A fitted model's guesses for materials that may not exist.

Calculations on amorphous Ti0.8Er0.2O1.63N0.18 on GaN with ML-r2SCAN with hybrid band edges (remark: a learned potential made the glass; this method failed a lab check; 4f levels left out) yield a conduction band offset (Ti$_{0.8}$Er$_{0.2}$O$_{1.63}$N$_{0.18}$ relative to GaN) of 0.5 eV.
Calculations on MnBe$_{8}$Fe [P$\bar{3}$m1] with ML-r2SCAN (remark: without LO-TO splitting) yield a highest-frequency Γ mode without LO–TO splitting of 739 1/cm.
With an ML model of a dielectric-dependent hybrid + spin-orbit coupling, we obtain for a KTaO$_{3}$/CaZrO$_{3}$ heterostructure on PbSnO$_{3}$(001) (remark: this method failed a lab check) a ΔE$_{c}$ (CaZrO$_{3}$ relative to KTaO$_{3}$) of 2.0 eV.
Calculations on amorphous Al72Ta17As11 oxide with ML-r2SCAN (remark: a learned potential made the glass) yield an estimated band gap including tail states of 3.9 eV.
Calculations on Mg$_{2}$ZrBe$_{2}$Si$_{2}$O$_{10}$ [I$\bar{4}$2d] with ML-r2SCAN yield a total (electronic + ionic) dielectric constant of 11.
With ML-r2SCAN+rVV10, we obtain for the (120) surface of PAlO5 [P4/n] (from the bulk band edges) an ionization energy of 9.0 eV.
With an ML model of the study of adsorption in HSE06 (starting from r2SCAN+rVV10's structures), we obtain for Co$_{12}$In$_{6}$SbTe$_{12}$(010) [P2$_{1}$/m] a C adsorption energy (HSE06) of 3.5 eV.
Calculations on Ni3Pt2Al4 [C2/m] with ML-r2SCAN yield an unscreened plasma frequency of 5.3 eV.